Estimates for ideal, clean interfaces

When Bi2MgO6 (110) (P42/mnm) with a ZrC (100) (Fm-3m) overlayer is calculated with ML-predicted r2SCAN+rVV10 (remark: this method failed a lab check: work of separation), the work of separation is 5.47 J/m². We ran ML-predicted r2SCAN+rVV10 on P-6m2 MoP(10-10) on Imma BaAg2(011) and found that its work of separation is 1.76 J/m². We ran ML-predicted r2SCAN+rVV10 on P4/mbm V3B2(100) on I4/mmm La2BiO2(101) and found that its work of separation is 2.24 J/m². We ran ML-predicted r2SCAN+rVV10 on TaNi2 (110) (I4/mmm) with an AuSn (0001) (P63/mmc) overlayer and found that its work of separation is 2.55 J/m². We ran ML-predicted r2SCAN+rVV10 on Ba3SnO (110) (Pm-3m) with a MnPt (001) (P4/mmm) overlayer and found that its work of separation is 1.23 J/m². We ran ML-predicted r2SCAN+rVV10 on Fm-3m Cs2ZrCl6(100) on P63mc AlN(11-20) and found that its work of separation is 0.3 J/m². When HfRu (100) (Pm-3m) with a HoTl (100) (Pm-3m) overlayer is calculated with ML-predicted r2SCAN+rVV10, the work of separation is 4.04 J/m². We ran ML-predicted r2SCAN+rVV10 on MoS2 (0001) (P63/mmc) with a BaMoO3 (111) (Pm-3m) overlayer (remark: this method failed a lab check: work of separation) and found that its work of separation is 2.25 J/m². When ZnSe (110) (F-43m) with a Sr2NI (0001) (R-3m) overlayer is calculated with ML-predicted r2SCAN+rVV10, the work of separation is 0.19 J/m². We ran ML-predicted r2SCAN+rVV10 on SrH2 (100) (Pnma) with a Ba2ZnSb2 (110) (Ibam) overlayer and found that its work of separation is 0.43 J/m². We ran ML-predicted r2SCAN+rVV10 on SrBr2 (110) (P4/n) with a GaGeTe (0001) (R-3m) overlayer and found that its work of separation is 0.18 J/m². When Pm-3m NdCd(100) on P63/mmc Tb(0001) is calculated with ML-predicted r2SCAN+rVV10, the work of separation is 2.45 J/m². We ran ML-predicted r2SCAN+rVV10 on YTaO4 (010) (P2/c) with a Sr2NBr (10-14) (R-3m) overlayer and found that its work of separation is 0.65 J/m². We ran ML-predicted r2SCAN+rVV10 on Pm-3m YbPd(110) on Fd-3m Ge(110) (remark: this method failed a lab check: work of separation) and found that its work of separation is 2.27 J/m². When Immm Ti3B4(001) on Pnma Sr2Si(100) is calculated with ML-predicted r2SCAN+rVV10 (remark: this method failed a lab check: work of separation), the work of separation is 1.61 J/m². We ran ML-predicted r2SCAN+rVV10 on PmPo (100) (Fm-3m) with a RuO2 (100) (P42/mnm) overlayer and found that its work of separation is 2.66 J/m².